Estimates, from a fitted model

# ML-estimated bandgap [eV]; ML-estimated volume per atom [Å³]; ML-estimated bulk modulus [gigapascals]; ML-estimated static dielectric constant
Ta1.95Ru0.05O5, 3.80 13.13 180 43.0
Ga1.72O0.26S1.2Se1.8, 2.39 24.0 33 9.6
CsSnBr0.19Cl2.81, 2.63 34.3 20 27.6
BaAl2PtS6, 2.14 23.0 39 10.7
BaTbAgSe3, 2.06 26.8 48 14.3
Sr6Mn3Zn3W4O24, 2.63 12.63 130 20.2
NiO0.84F0.16, 3.79 9.66 180 10.1
RbZr6MnI14, 0.85 34.7 21 8.9
Hg3Bi2(SF4)2 (space group C2/m), 3.50 17.30 41 24.2
Cu3NbS3.76Se0.24, 2.52 20.4 44 6.3
CsCu2TeS6, 1.82 24.4 27 10.1
Sn2Sb2Te2S3, 0.79 27.7 35 72
KCu2PS4, 3.00 20.5 57 8.3
Pb3S10I5, 1.87 30.0 17 17.6
RbMg0.98Zn0.02P, 1.82 27.0 30 10.5
Sb2Te2.74S0.26, 0.38 31.4 37 195
Na2Zn3Te4, 2.22 28.2 28 12.9
FeSbO3, 1.88 12.80 100 18.2
Ag2Mg(GeS3)2 (space group Cc), 2.58 21.7 44 9.4
Sc0.6Ga0.4F3 (space group Pm-3m), 9.00 14.85 70 6.3
SrSnN2, 1.83 14.64 130 21.2
Tb2Se3, 1.77 24.7 75 19.8
Tl0.3K0.7PbI3, 2.07 41.0 14 19.1
YLu0.01Gd2.99O6, 5.44 15.50 140 13.7
Mg3GeSb2Se8, 1.38 25.2 36 21.8
K3SnSe3, 2.16 33.2 17 8.3
Ag3Ca(BO2)5, 3.20 11.64 90 8.3
Gd1.84La0.16SCl4, 4.49 23.9 49 12.0
Ba2CaSc2O6, 4.94 15.44 110 21.9
Pr2CuP4Au2S13, 2.02 22.0 36 11.9
InHI2, 2.55 30.7 14 14.8
TbBSe3 (space group Pna2_1), 2.03 22.1 57 13.9